Task: estimate the ML-r2SCAN result for La2IrZn3Ga4 (space group P-4m2).
Answer: ω_p 4.22 eV

Q: What does ML-r2SCAN give for V10Ga6C (space group P-31m)?
A: The ħω_p (r²SCAN) is 1.99 eV.

Q: What does ML-r2SCAN give for Ti2GeO2 (space group C2/m)?
A: The ω_p is 3.32 eV.

Q: What does an ML model of the bands' velocities (r2SCAN, with PBEsol's spin-orbit correction) give for Ta3NbPt (space group P2_1/m)?
A: The ħω_p (r²SCAN) is 3.60 eV.

Q: What does ML-r2SCAN give for Zr3Co8Cu (space group R-3m)?
A: The ω_p is 2.85 eV.

Q: What does ML-r2SCAN give for CaAg2InPt (space group Imm2)?
A: The ω_p is 5.59 eV.

Q: What does ML-r2SCAN give for KMo2 (space group P-3m1)?
A: The ω_p is 4.17 eV.

Task: estimate the ML-r2SCAN result for LiPdIn4 (space group I4/mcm).
Answer: ω_p 5.50 eV